Surrogate-model predictions

bixbyite Sc2O3, diffusion of interstitial F, singly positive
functional: estimated HSE06 hybrid DFT
migration barrier: 2.64 eV

CoSi2 (Fm-3m), Cr migration by the vacancy mechanism, fluorite-type, on Co's site, paired with a vacancy of Co
functional: ML-predicted r2SCAN meta-GGA
migration barrier: 2.57 eV

polar orthorhombic HfO2, diffusion of interstitial N, triply positive
functional: surrogate r2SCAN meta-GGA
migration barrier: 1.08 eV

α-quartz GeO2, diffusion of interstitial B, singly negative
functional: ML-r2SCAN meta-GGA
migration barrier: 2.04 eV